Estimates for ideal, clean interfaces

crystal; functional; remark; work of separation [J/m²]
molybdenum diboride (10-14)/Hf2N2S(0001) junction; estimated r²SCAN+rVV10; this method failed a lab check: work of separation; 2
Pm-3m CoGa(111) on P63/mmc Ti2InN(0001); estimated r²SCAN+rVV10; -; 4.97
chromium(110)/LiRhO2(10-14) junction; estimated r²SCAN+rVV10; this method failed a lab check: work of separation; 4.18
tungsten carbide (10-10)/lithium(100) junction; estimated r²SCAN+rVV10; -; 2.87
CuAu3(110)/silver copper sulfide (010) junction; estimated r²SCAN+rVV10; this method failed a lab check: work of separation; 1.75
lanthanum aluminate (10−14) (rhombohedral perovskite structure) covered by cerium(001); estimated r²SCAN+rVV10; this method failed a lab check: a work of adhesion's change between two substrates; 2.15
dimolybdenum nitride (101)/Co2AlSi2(0001) junction; estimated r²SCAN+rVV10; -; 4.26
I41/a CaMoO4(001) on R-3c InF3(10-14); estimated r²SCAN+rVV10; -; 1.18